Estimated by a model fitted to DFT

Formula; Space group; Case; Functional; Remark; Result
wurtzite AlN; P63mc; antimony atom occupying an aluminum site next to scandium on the aluminum site; ML-HSE06; shallow levels aren't counted; +2/+1 level relative to the VBM 3.5 eV
Hf0.5Zr0.5O2 in hafnia's polar orthorhombic form, with Hf and Zr in alternate (001) planes; -; Ga_O substitutional defect as a nearest neighbour of K at an interstitial site; estimated HSE06; shallow levels aren't counted; ε(+1/0) above the valence band maximum 2.93 eV
bulk 2H-WSe2; -; interstitial F paired with Be at a site normally held by W at nearest-neighbour distance; ML-predicted HSE06; shallow levels aren't counted; -2/-3 ionization level above the VBM 1.15 eV
4H-SiC; P63mc; 1NN complex of one Be atom in place of a host C atom with P at a site normally held by C; estimated HSE06; shallow levels aren't counted; transition level above valence band (+1/0) 0.66 eV
α-Al2O3; -; Ta_Al-Cl_i complex; ML-predicted HSE06; shallow levels aren't counted; -2/-3 charge-state transition energy above the VBM 7.78 eV
crystalline InGaZnO4, with Ga and Zn ordered in rows; -; Na substituting for Ga as a nearest neighbour of the O vacancy; ML-predicted HSE06; shallow levels aren't counted; position of the +2/+1 level above the VBM 0.15 eV
zinc-blende BAs; -; N interstitial beside a H atom at an interstitial site; ML-estimated HSE06; shallow levels aren't counted; 0/-1 level relative to the VBM 1.81 eV
wurtzite ZnO; P63mc; Fe-on-Zn substitution as a nearest neighbour of Hf substituting for Zn; ML-estimated HSE06; shallow levels aren't counted; thermodynamic charge transition level (+3/+2) from the valence band 0.83 eV